Compound & Space group & Method & Remark & Result \\
\hline
amorphous Ta36Mo44Ni20 & - & ML-r²SCAN & a learned potential made the glass; the modulus is about 15% above a fully relaxed glass's & Young modulus 154 GPa \\
AgLaO2(11-1) slab & P21/c, #14 & ML-r²SCAN & - & surface energy per unit area 0.7 J m-2 \\
Ta3Au/indium phosphide (001) Schottky junction & - & ML-r²SCAN & - & interfacial energy γ 0.2 J m-2 \\
Ti19Mn3Si31Ge4(101) slab & Pnma, #62 & ML-r²SCAN & - & surface energy per unit area 1.8 J m-2 \\
germanium/InGaP (37.5% In) heterojunction, coherently strained to (001)-oriented Si0.25Ge0.75 & - & ML-HSE06+SOC & this method failed a lab check & valence band step from In0.375Ga0.625P to Ge 1.0 eV \\
Nd4B4O11F2 & C2/c, #15 & ML-HSE & 4f levels left out & predicted band gap 7.0 eV \\
Re3PdOs & Amm2, #38 & ML-r²SCAN & - & shear modulus 174 GPa \\
CaMo3O(SiO4)3 & P21/m, #11 & ML-r2SCAN+U & - & me* 5 m_e \\